Task: estimate the ML-DFT (r2SCAN) result for CaY4PtAg9 (space group I4mm, tetragonal).
Answer: resistivity ρ at 300 K 17 uOhm cm

Q: What does ML-r²SCAN with HSE06 band edges give for Fe at the H position in C5H9NO5Rh (space group P-1, triclinic) (remark: further charges may be stable)?
A: The E(0/-1) - E_VBM is 3.2 eV.

Task: estimate the ML-r²SCAN+rVV10 result for amorphous Hf–O–N (34.5 at.% Hf, 58.3 at.% O and 7.2 at.% N) (remark: a learned potential made the glass).
Answer: E_form -3.5 eV per atom

Q: What does ML-DFT (r2SCAN) give for the BePt–amorphous HfO2 interface (remark: a learned potential made the glass)?
A: The rigid work of separation is 2.7 J/m^2.

Task: estimate the ML-DFT (r2SCAN) result for a neutral Ag vacancy in AgHg2GaS4 (space group I-42m) (Ag-rich).
Answer: formation enthalpy 1.1 eV

Task: estimate the ML-DFT (r2SCAN) result for MgZr3Ni6Rh2 (space group P21/m).
Answer: formation enthalpy -0.5 eV per atom

Q: What does ML-DFT (r2SCAN) give for amorphous Ta57Ga35Y8 oxide (remark: a learned potential made the glass)?
A: The static k value is 15.

Task: estimate the ML-DFT (r2SCAN) result for the BaTi2O5 (110) surface (space group C2, monoclinic).
Answer: surface energy γ 0.9 J/m^2

Task: estimate the ML-DFT (r2SCAN) result for a dilute Zn solute in beta-Ca.
Answer: solution energy referenced to the solute's elemental chemical potential 0.2 eV

Q: What does ML-HSE06 + spin-orbit coupling give for an AlSb0.125P0.875/Si0.875Ge0.0625Sn0.0625 heterostructure, (110) orientation, at the in-plane lattice constant of Si0.25Ge0.75 (remark: this method failed a lab check)?
A: The ΔEv (AlP0.875Sb0.125 relative to Si0.875Ge0.0625Sn0.0625) is -0.6 eV.

Q: What does ML-r²SCAN+D3 give for amorphous Al27Se73 (remark: a learned potential made the glass)?
A: The E_form is -0.5 eV per atom.

Q: What does ML-DFT (r2SCAN) give for the Cu4Sn3Ta3S20 (011) surface (space group P1, triclinic)?
A: The surface energy γ is 0.2 J/m^2.